Estimated by a model fitted to DFT

[estimated HSE06] bixbyite In2O3, As_In substitutional defect immediately neighbouring W substituting for In (remark: shallow levels aren't counted): transition level above valence band (+5/+3) = 1.24 eV
[ML-estimated HSE06] α-quartz SiO2 in P3221, Cu_Si-Na_i pair (remark: shallow levels aren't counted): ε(0/-1) − E_V = 2.34 eV
[estimated HSE06] zinc-blende GaP in F-43m, As-on-P substitution and C substituting for Ga side by side (remark: shallow levels aren't counted): transition level for +1/0 relative to the VBM = 1.49 eV
[ML-predicted HSE06] polar orthorhombic HfO2 in Pca21, complex of As occupying one O site and substitutional Lu on the Hf site at nearest-neighbour separation (remark: shallow levels aren't counted): E(0/-2) − E_VBM = 2.78 eV